Machine-learning estimates for possibly hypothetical materials (not first-principles results)

Within ML-HSE06, Ba4BiSbO (space group I4mm, #107) is found to have an electronic permittivity of 7.98.
Within ML-r2SCAN+U and HSE06, KNiH3 (space group P3m1, #156) is found to have an electronic permittivity of 4.21.
Within ML-r²SCAN, langasite-type La3Ga5GeO14 is found to have an electronic permittivity of 3.77.
Within ML-r²SCAN, Sr2GeO4 (space group Pnn2) is found to have an electronic permittivity of 3.18.
Within ML-HSE06, Rb3TlRu2O8 (space group P-3m1, #164) is found to have an electronic permittivity of 3.44.
Ge3WN4 (space group P63) was studied in ML-r²SCAN, where its electronic permittivity by r2SCAN equals 7.72.
InGa2BiSe3S3 (space group P-1) was studied in ML-r²SCAN, where its electronic permittivity equals 7.33.
Ba3MgPu2O9 (space group P-3m1, #164) was studied in ML-PBEsol+U, on the structure from r2SCAN+U, where its electronic permittivity equals 5.47.
YIn5(BO3)6 (space group P-3, #147) was studied in ML-r²SCAN, where its electronic permittivity by r2SCAN equals 3.45.
Within ML-r²SCAN, La3Ho3Se4N2O2 (space group P-3m1, #164) is found to have an electronic permittivity of 6.53.
Within ML-r²SCAN, MgZr(SO4)3 (space group P-1, #2) is found to have an electronic permittivity of 2.61.
Within ML-r2SCAN and r2SCAN+rVV10, K3GeSe3 (space group C2/m) is found to have an electronic permittivity of 4.14.